{"formula": "C6H6ClO2NbPb", "sg": "P-1", "xc": "ML-r2SCAN+rVV10", "shear modulus [GPa]": 8.0}
{"formula": "non-crystalline AlSiOxNy (Al:Si = 61:39, O:N = 70:30)", "xc": "an ML model of a learned potential", "density ρ [g/cc]": 2.83}